## tetragonal Mn3Ga(100) grown on monoclinic AlNbO4(110)
ML-r2SCAN+rVV10 results
remark: this method failed a lab check
interface separation energy: 1.28 J/m2

## tetragonal Ba2ZrO4(001) grown on orthorhombic AlGaN2(010) [wurtzite (10-10)]
ML-r2SCAN+rVV10 results
remark: this method failed a lab check
interface separation energy: 1.29 J/m2

## R-3m MgCN2(01-12) on Fm-3m Ir(111), fit 2
ML-r2SCAN+rVV10 results
remark: this method failed a lab check
interface separation energy: 1.09 J/m2

## cubic CaSe(100) grown on orthorhombic PbCl2(001)
ML-r2SCAN+rVV10 results
remark: this method failed a lab check
interface separation energy: 0.52 J/m2

## hexagonal WSe2(0001) grown on orthorhombic RbO(011)
ML-r2SCAN+rVV10 results
remark: this method failed a lab check
interface separation energy: 0.30 J/m2

## cubic BAs(100) grown on orthorhombic AlInN2(010) [wurtzite (10-10)]
ML-r2SCAN+rVV10 results
remark: this method failed a lab check
interface separation energy: 2.67 J/m2

## tetragonal ZnIn2Se4(100) grown on cubic Ca(110)
ML-r2SCAN+rVV10 results
remark: this method failed a lab check
interface separation energy: 2.60 J/m2

## cubic NaH(100) grown on cubic SrF2(110)
ML-r2SCAN+rVV10 results
remark: this method failed a lab check
interface separation energy: 0.46 J/m2

## tetragonal Ti2N(111) grown on hexagonal CdSe(10-10)
ML-r2SCAN+rVV10 results
remark: this method failed a lab check
interface separation energy: 2.08 J/m2

## cubic LiCl(100) grown on orthorhombic MgNb2O6(100)
ML-r2SCAN+rVV10 results
remark: this method failed a lab check
interface separation energy: 0.81 J/m2

## tetragonal TiAl(110) grown on orthorhombic CoAsS(010)
ML-r2SCAN+rVV10 results
remark: this method failed a lab check
interface separation energy: 2.43 J/m2

## R-3c Al2O3(01-12) on Imma SiB3(110)
ML-r2SCAN+rVV10 results
remark: this method failed a lab check
interface separation energy: 1.71 J/m2